| formula | symmetry | functional | remark | result |
|---|---|---|---|---|
| Y4AgSeO2 | P2/m | ML-r2SCAN meta-GGA | - | shear modulus 41.4 GPa |
| PbSnO₃/PbTiO₃, coherently strained to (001)-oriented YSc₀.₂₅In₀.₇₅O₃ | - | an ML model of a dielectric-dependent hybrid + spin-orbit coupling | this method failed a lab check | hole barrier from the first layer into the second -0.59 eV |